Machine-learned estimates follow: all values approximate what the named method would give, and none is a calculation or measurement. Some random noise has been added.

Going by ML-r2SCAN, the interfacial segregation energy (energy at the preferred interface site, taking the semiconductor interior as zero) for interstitial Ru at the interface of alpha-FeSi2 on Si(001) (remark: an idealized interface) should be -2.98 eV.
The ML-r2SCAN data give the best-site segregation energy (interface minus semiconductor interior) for an interstitial Mn atom sitting between the ZrNi2Si2 film and the Si(001) surface (remark: an idealized interface) as -1.42 eV.
If you need the interfacial segregation energy (energy at the preferred interface site, taking the semiconductor interior as zero) for the B-on-Ge substitution at the interface of Ge(001) with an overlayer of NiGa (remark: an idealized interface), ML-r2SCAN gives -0.4 eV.
If you need the interfacial segregation energy for the Te_Si substitutional defect where Er meets SiGe(001) (remark: an idealized interface), ML-r2SCAN gives about -4.30 eV.
What does ML-r2SCAN give for the segregation energy (dopant energy at the best interface site minus that inside the semiconductor) of interstitial Pd where Sb meets SiGe(110) (remark: an idealized interface)? -1.3 eV.
Checked the ML-r2SCAN segregation energy (minimum dopant energy over interface sites minus its energy within the semiconductor) for the Ru_i defect at the junction of amorphous Sn0.6Zn0.4O1.6 and Si(001) (remark: an idealized interface; a learned potential made the glass) and got -0.1 eV.
We report the ML-r2SCAN interface segregation energy (lowest-energy interface site minus semiconductor bulk site) for an extra Zr atom between lattice sites at the Al/SiGe(110) interface (remark: an idealized interface) as -1.4 eV.
Our ML-r2SCAN estimate of the segregation energy (final minus initial energy as the dopant leaves the semiconductor interior for the best interface site) for a single Au interstitial located at the Ge(001)/amorphous Tm0.9Zn0.1O1.45 boundary (remark: an idealized interface; a learned potential made the glass) is -2.97 eV.
The predicted dopant segregation energy for an extra vanadium atom between lattice sites at the buried interface of Nb3Sn-covered Si(001) (remark: an idealized interface), using ML-r2SCAN, is about -3.0 eV.
Note on the Lu5Si3/Ge(001) interface with the N interstitial (remark: an idealized interface): segregation energy (dopant energy at the best interface site minus that inside the semiconductor) with ML-r2SCAN is -3.0 eV.
We consider one S atom in place of a host Si atom at the Ti2In5/SiGe(001) interface (remark: an idealized interface), for which the ML-r2SCAN interfacial segregation energy is -3.2 eV.
Next is the Zn-on-Si substitution at the interface between Ni2B (relaxed from COD 1511265) and Si(111) (remark: an idealized interface), where ML-r2SCAN puts the minimum segregation energy (interface minus semiconductor interior, at the most favourable site) at -1.4 eV.
Checked the ML-r2SCAN interface segregation energy for substitutional As where Ti3Pd5 meets Si(110) (remark: an idealized interface) and got -0.9 eV.
The ML-r2SCAN result for the segregation energy per atom (most stable interface position minus a position inside the semiconductor) of the Ge-on-Si substitution in the interfacial region of amorphous HfTiO4/Si(001) (remark: an idealized interface; a learned potential made the glass) is -0.1 eV.
The short answer is that the ML-r2SCAN segregation energy per atom (most stable interface position minus a position inside the semiconductor) for N substituting for Si at the plane of contact between Zr2Si and SiGe(001) (remark: an idealized interface) is -4.7 eV.
For one Au atom in an interstitial position at the plane of contact between Rh and Si(111) (remark: an idealized interface), ML-r2SCAN gives the interface segregation energy (lowest-energy interface site minus semiconductor bulk site) as -2.82 eV.
